Estimates, from a fitted model

For each compound: ML-estimated shear sound velocity [km/s]; ML-estimated Youngs modulus [GPa]
La0.2Yb1.8Mn2Se2O3, 2.51 100
Gd0.9Er0.1, 1.69 56
Ta₀.₉₉Pd₀.₀₁, 2.07 180
Ta₅Pd₃, 2.13 190